Estimates from a network trained on simulations:

Calculations on Ca₃ScGa₂N (I4/mmm, no. 139) with ML-r²SCAN+rVV10 yield a formation energy per atom of -0.84 eV/atom. Calculations on Ba₃MoN₄ (Pmn2₁, no. 31) with ML-r2SCAN meta-GGA yield a predicted bandgap of 1.98 eV. Calculations on the (112) Sn₉Rh₃Se₄S₁₄ surface (C2/m, no. 12) with ML-r²SCAN+D4 yield an E_vac − E_F of 5.09 eV. Calculations on TiPt8 on BAs(001) with ML-r2SCAN meta-GGA yield a γ_int of 0.46 J m-2. With ML-r²SCAN+rVV10, we obtain for 1L-MoTe₂ contacted by Cu₃Au(111) an ideal work of separation (unrelaxed) of 0.89 J m-2. Calculations on the (120) surface of Ni5Pd2 (Ibam) with ML-r2SCAN meta-GGA yield a specific surface energy of 1.79 J m-2. With ML-HSE06 hybrid DFT, we obtain for a selenium-on-phosphorus antisite defect in HgIn₄P₄Se (R3m, no. 160) (remark: further charges may be stable) a trap level E_t − E_v (+/0) of 1.02 eV. With ML-HSE06 hybrid DFT, we obtain for the (011̄2) Mg₄SnW₂O₁₂ surface (R3̄, no. 148) (from the bulk band edges) an ionization potential (IP) of 7.70 eV. Calculations on the Rh(111)/MoSi₂(101) (molybdenum disilicide structure) interface with ML-r²SCAN+rVV10 (remark: this method failed a lab check) yield a reversible work per unit area to separate the interface into two free surfaces of 4.81 J m-2. With ML-r2SCAN meta-GGA, we obtain for Bi₃C on top of a-SiO₂ (remark: a learned potential made the glass) a work of separation W_sep without relaxation of 0.16 J m-2. With ML-r²SCAN+rVV10, we obtain for a Nb₄AlC₃(0001) (P6₃/mmc)/BaTiO₃(110) (P4mm) junction, coincidence cell 2 (remark: this method failed a lab check) a work per unit area to separate the interface into two free surfaces of 2.15 J m-2. Calculations on Y₂NiTiO₆ (P2₁/c, no. 14) (at 300 K) with ML-r²SCAN+U yield an isotopically pure lattice thermal conductivity of 5.5 W/(m·K). With ML-r2SCAN meta-GGA, we obtain for TlScSnSe₃ (Pnma, no. 62) a hole effective mass m_p* of 0.53 mₑ. With ML-r²SCAN+rVV10 with HSE06 band edges, we obtain for the Ir(001)/CaSnO₃(001) (orthorhombic perovskite structure) interface an n-SBH of 1.13 eV. Calculations on the (112̄) BeSnSbP surface (Cc, no. 9) with ML-r²SCAN+rVV10 yield an ionization potential (IP) of 5.01 eV. Calculations on the (0001) Ba₃LaSb₂O₉ surface (P3̄m1, no. 164) with ML-r2SCAN meta-GGA yield an E_vac − E_F of 2.43 eV.